Within ML-HSE06 + spin-orbit coupling, ZnS0.4375Se0.375Te0.1875/AlAs on Si(110) (remark: this method failed a lab check) is found to have a conduction band lineup (AlAs measured from ZnS$_{0.4375}$Se$_{0.375}$Te$_{0.1875}$) of -0.16 eV.
Within ML-HSE06 + spin-orbit coupling, the AlAsSb (Sb content 93.75%)/In$_{0.125}$Al$_{0.125}$Ga$_{0.75}$As$_{0.5}$Sb$_{0.5}$ interface (substrate: ZnTe(110)) (remark: this method failed a lab check) is found to have a conduction band lineup (In$_{0.125}$Al$_{0.125}$Ga$_{0.75}$As$_{0.5}$Sb$_{0.5}$ measured from AlAs$_{0.0625}$Sb$_{0.9375}$) of -0.82 eV.
Within ML-HSE06 + spin-orbit coupling, the InGaP (In content 75%)/Cd$_{0.6875}$Mg$_{0.3125}$S$_{0.75}$Te$_{0.25}$ interface (substrate: InAs$_{0.25}$P$_{0.75}$(001)) (remark: this method failed a lab check) is found to have a conduction band lineup (Cd$_{0.6875}$Mg$_{0.3125}$S$_{0.75}$Te$_{0.25}$ measured from In$_{0.75}$Ga$_{0.25}$P) of 0.10 eV.
Within ML-HSE06 + spin-orbit coupling, In0.8125Ga0.1875P/Hg0.1875Zn0.8125S0.375Se0.625 on GaAs(001) (remark: this method failed a lab check) is found to have a conduction band lineup (Hg$_{0.1875}$Zn$_{0.8125}$S$_{0.375}$Se$_{0.625}$ measured from In$_{0.8125}$Ga$_{0.1875}$P) of -0.12 eV.
the In$_{0.125}$Al$_{0.1875}$Ga$_{0.6875}$As/AlAsP (P content 18.75%) interface (substrate: In$_{0.205}$Ga$_{0.795}$As(001)) was studied in ML-HSE06 + spin-orbit coupling (remark: this method failed a lab check), where its conduction band lineup (AlAs$_{0.8125}$P$_{0.1875}$ measured from In$_{0.125}$Al$_{0.1875}$Ga$_{0.6875}$As) equals 0.05 eV.
In0.5625Ga0.4375P/In0.1875Ga0.8125As0.8125P0.1875 on AlP(001) was studied in ML-HSE06 + spin-orbit coupling (remark: this method failed a lab check), where its conduction band lineup (In$_{0.1875}$Ga$_{0.8125}$As$_{0.8125}$P$_{0.1875}$ measured from In$_{0.5625}$Ga$_{0.4375}$P) equals -0.06 eV.
Within ML-HSE06 + spin-orbit coupling, Al0.4375Ga0.5625As/In0.25Ga0.75P0.5Sb0.5 on Ge(110) (remark: this method failed a lab check) is found to have a conduction band lineup (In$_{0.25}$Ga$_{0.75}$P$_{0.5}$Sb$_{0.5}$ measured from Al$_{0.4375}$Ga$_{0.5625}$As) of -0.29 eV.
the GaAsSb (Sb content 31.25%)/SiGe (Ge content 37.5%) interface (substrate: Si$_{0.625}$Ge$_{0.375}$(001)) was studied in ML-HSE06 + spin-orbit coupling (remark: this method failed a lab check), where its conduction band lineup (Si$_{0.625}$Ge$_{0.375}$ measured from GaAs$_{0.6875}$Sb$_{0.3125}$) equals -0.27 eV.
the Al$_{0.0625}$Ga$_{0.9375}$As$_{0.4375}$Sb$_{0.5625}$/InAlP (In content 56.25%) interface (substrate: InP(110)) was studied in ML-HSE06 + spin-orbit coupling (remark: this method failed a lab check), where its conduction band lineup (In$_{0.5625}$Al$_{0.4375}$P measured from Al$_{0.0625}$Ga$_{0.9375}$As$_{0.4375}$Sb$_{0.5625}$) equals 0.07 eV.
the In$_{0.1875}$Al$_{0.8125}$As$_{0.4375}$P$_{0.5625}$/InP interface (substrate: InP(001)) was studied in ML-HSE06 + spin-orbit coupling (remark: this method failed a lab check), where its conduction band lineup (InP measured from In$_{0.1875}$Al$_{0.8125}$As$_{0.4375}$P$_{0.5625}$) equals -0.23 eV.
Within ML-HSE06 + spin-orbit coupling, the InGaP (In content 12.5%)/Al$_{0.6875}$In$_{0.3125}$As$_{0.875}$P$_{0.125}$ interface (substrate: InP(001)) (remark: this method failed a lab check) is found to have a conduction band lineup (Al$_{0.6875}$In$_{0.3125}$As$_{0.875}$P$_{0.125}$ measured from In$_{0.125}$Ga$_{0.875}$P) of 0.38 eV.
the In$_{0.25}$Al$_{0.75}$As$_{0.3125}$Sb$_{0.6875}$/AlAs interface (substrate: InAs$_{0.8125}$P$_{0.1875}$(001)) was studied in ML-HSE06 + spin-orbit coupling (remark: this method failed a lab check), where its conduction band lineup (AlAs measured from In$_{0.25}$Al$_{0.75}$As$_{0.3125}$Sb$_{0.6875}$) equals -0.55 eV.
Within ML-HSE06 + spin-orbit coupling, GaAs0.125P0.875/Ge0.9375Sn0.0625 on GaAs(110) (remark: this method failed a lab check) is found to have a conduction band lineup (Ge$_{0.9375}$Sn$_{0.0625}$ measured from GaAs$_{0.125}$P$_{0.875}$) of -0.24 eV.
the In$_{0.8125}$Ga$_{0.1875}$As$_{0.875}$Sb$_{0.125}$/Al$_{0.875}$Ga$_{0.125}$As$_{0.3125}$Sb$_{0.6875}$ interface (substrate: GaSb(001)) was studied in ML-HSE06 + spin-orbit coupling (remark: this method failed a lab check), where its conduction band lineup (Al$_{0.875}$Ga$_{0.125}$As$_{0.3125}$Sb$_{0.6875}$ measured from In$_{0.8125}$Ga$_{0.1875}$As$_{0.875}$Sb$_{0.125}$) equals 1.18 eV.
the InGaAs (In content 93.75%)/InAlP (In content 6.25%) interface (substrate: In$_{0.4375}$Al$_{0.5625}$As(001)) was studied in ML-HSE06 + spin-orbit coupling (remark: this method failed a lab check), where its conduction band lineup (In$_{0.0625}$Al$_{0.9375}$P measured from In$_{0.9375}$Ga$_{0.0625}$As) equals 0.49 eV.
Within ML-HSE06 + spin-orbit coupling, the InGaAs (In content 87.5%)/ZnMgS (Zn content 12.5%) interface (substrate: ZnSe(001)) (remark: this method failed a lab check) is found to have a conduction band lineup (Zn$_{0.125}$Mg$_{0.875}$S measured from In$_{0.875}$Ga$_{0.125}$As) of 1.14 eV.
Si0.0625Ge0.9375/Si0.03125Ge0.96875 on GaAs(001) was studied in ML-HSE06 + spin-orbit coupling (remark: this method failed a lab check), where its conduction band lineup (Si$_{0.03125}$Ge$_{0.96875}$ measured from Si$_{0.0625}$Ge$_{0.9375}$) equals 0.00 eV.
Within ML-HSE06 + spin-orbit coupling, the In$_{0.8125}$Al$_{0.1875}$As$_{0.75}$Sb$_{0.25}$/GaAsSb (Sb content 56.25%) interface (substrate: Al$_{0.625}$Ga$_{0.375}$Sb(001)) (remark: this method failed a lab check) is found to have a conduction band lineup (GaAs$_{0.4375}$Sb$_{0.5625}$ measured from In$_{0.8125}$Al$_{0.1875}$As$_{0.75}$Sb$_{0.25}$) of 0.16 eV.
Within ML-HSE06 + spin-orbit coupling, ZnO/In0.375Al0.5Ga0.125N on In0.3125Al0.6875N(0001) (remark: this method failed a lab check) is found to have a conduction band lineup (In$_{0.375}$Al$_{0.5}$Ga$_{0.125}$N measured from ZnO) of -0.09 eV.
the InGaP (In content 12.5%)/GaAs interface (substrate: GaP(001)) was studied in ML-HSE06 + spin-orbit coupling (remark: this method failed a lab check), where its conduction band lineup (GaAs measured from In$_{0.125}$Ga$_{0.875}$P) equals -0.06 eV.
the AlAsSb (Sb content 62.5%)/In$_{0.9375}$Al$_{0.0625}$As$_{0.875}$Sb$_{0.125}$ interface (substrate: InP(001)) was studied in ML-HSE06 + spin-orbit coupling (remark: this method failed a lab check), where its conduction band lineup (In$_{0.9375}$Al$_{0.0625}$As$_{0.875}$Sb$_{0.125}$ measured from AlAs$_{0.375}$Sb$_{0.625}$) equals -0.98 eV.
Within ML-HSE06 + spin-orbit coupling, the GaP/HgMgS (Hg content 6.25%) interface (substrate: GaAs(001)) (remark: this method failed a lab check) is found to have a conduction band lineup (Hg$_{0.0625}$Mg$_{0.9375}$S measured from GaP) of 0.14 eV.
the InAs/In$_{0.3125}$Ga$_{0.6875}$As$_{0.3125}$Sb$_{0.6875}$ interface (substrate: GaSb(001)) was studied in ML-HSE06 + spin-orbit coupling (remark: this method failed a lab check), where its conduction band lineup (In$_{0.3125}$Ga$_{0.6875}$As$_{0.3125}$Sb$_{0.6875}$ measured from InAs) equals 0.49 eV.
Al0.8125Ga0.1875P/In0.3125Ga0.6875P on GaAs(001) was studied in ML-HSE06 + spin-orbit coupling (remark: this method failed a lab check), where its conduction band lineup (In$_{0.3125}$Ga$_{0.6875}$P measured from Al$_{0.8125}$Ga$_{0.1875}$P) equals 0.47 eV.